compound  space group  case  method  remark  result
C16H13NO5  P-1, triclinic  C_i diffusion, ion charge: 2, path: the easiest  ML-HSE06 on a learned potential's paths  -  diffusion energy barrier 0.83 eV
glassy aluminum silicon boron oxide (Si/(Al+Si+B) = 0.32, B/(Al+Si+B) = 0.26)  -  -  ML-r2SCAN+rVV10  a learned potential made the glass  mass density (ρ) 2.41 g/cm^3
strontium pyrotantalate  P-1, triclinic  -  ML-DFT (r2SCAN)  -  electronic part of the relative permittivity (εel) 3.34
monolayer arsenene on Y(0001)  -  -  ML-r2SCAN+rVV10 with HSE06 band edges  this method failed a lab check  Schottky barrier to the conduction band 1.11 eV
GaSc2FeCoO7  P6_3mc, hexagonal  (21-30) surface plane  ML-r2SCAN+U  -  ionization energy 4.97 eV
Bi21Ag4Ba8As7  P4mm, tetragonal  -  ML-DFT (r2SCAN)  -  estimated electronic band gap 0.00 eV
CsRbCdSiSe4  C2/c  -  ML-DFT (r2SCAN)  -  low-frequency dielectric constant 8.7
Cd0.9375Mg0.0625S0.5625Te0.4375/ZnCdSe (Zn content 37.5%) heterojunction, (110) orientation, at the in-plane lattice constant of InP  -  -  ML-HSE06+SOC  this method failed a lab check  hole barrier from Cd0.9375Mg0.0625S0.5625Te0.4375 into Zn0.375Cd0.625Se 0.45 eV
LaNa3As2  P-3m1, trigonal  (0001) surface plane  ML-DFT (r2SCAN)  -  surface formation energy 0.39 J/m²
KCs2I3  Pnma, orthorhombic  -  ML-r2SCAN and r2SCAN+rVV10  -  electronic part of the relative permittivity (εel) 2.80
Zr0.86Te0.14Ox glass  -  -  ML-DFT (r2SCAN)  a learned potential made the glass  DC dielectric constant 22.5
Ge/ZnSTe (Te content 62.5%) heterojunction, (110) orientation, at the in-plane lattice constant of InP  -  -  ML-HSE06+SOC  this method failed a lab check  hole barrier from Ge into ZnS0.375Te0.625 1.03 eV
MnCrCoRh  F-43m  -  ML-DFT (r2SCAN)  -  bulk modulus B 157 GPa
RhBaLiH6  F-43m, cubic  -  ML-DFT (r2SCAN)  -  bulk modulus B 34.6 GPa
amorphous Hf0.9Zr0.1O2 on monolayer WS2  -  -  ML-r2SCAN with hybrid band edges  a learned potential made the glass; this method failed a lab check  CBO (Hf0.9Zr0.1O2 relative to WS2) 1.86 eV
V2C on Si(111), with segregated Sb  -  -  ML-DFT (r2SCAN)  -  interfacial energy per unit area (γ_int) 1.31 J/m²
stack of two LuHS monolayers  -  -  ML-r2SCAN+rVV10  this method failed a lab check  work of separation W_sep 0.473 J/m²
I41/amd TbAsO4(100) on P63mc MgTe(10-10)  -  -  ML-r2SCAN+rVV10  this method failed a lab check  W_sep 0.76 J/m²
Al2CuAsSe2  I-4m2, tetragonal  -  ML-DFT (r2SCAN)  -  orientation-averaged linear expansion coefficient α(300 K) 7.2 10⁻⁶/K
BiSnCu3Cs2S5  P2/m, monoclinic  -  ML-r2SCAN+rVV10  -  enthalpy of formation -0.66 eV/atom
ThNa2F6  P-62m, hexagonal  -  ML-hybrid DFT (HSE06)  -  estimated electronic band gap 9.02 eV
indium oxybromide  P4/nmm, tetragonal  -  ML-DFT (r2SCAN)  without LO-TO splitting  highest-frequency Γ mode without LO–TO splitting 566 1/cm
ZnCdS (Zn content 37.5%)/GeSn (Sn content 12.5%) heterojunction, (001) orientation, at the in-plane lattice constant of Si0.59Ge0.41  -  -  ML-HSE06+SOC  this method failed a lab check  electron barrier from Zn0.375Cd0.625S into Ge0.875Sn0.125 0.20 eV
Mg3ScIn2GaRh4  Pmmn  -  ML-DFT (r2SCAN)  -  bulk modulus B 112 GPa